Estimates, from a fitted model

Columns: ML-estimated Young modulus [gigapascals]; ML-estimated mean atomic volume [Å³]; ML-estimated Debye temperature [K]
SrSi7Sb10: 48.7 27.6 219
V₀.₇₇Mo₀.₂₃N₁.₀₃: 433 9.08 737
Ba₀.₁Sr₀.₉Y₂O₄: 166 14.69 462
SnPd₂O₄: 150 11.99 380
Hf₀.₆₆AlV₂.₃₄C₂: 311 11.90 609
CdIn₀.₇₅Ga₀.₂₅CuSe₃: 54 25.1 208
Ca0.6Sr0.4O: 169 15.10 527
MgRu₃ (Pm3̄m): 206 14.53 361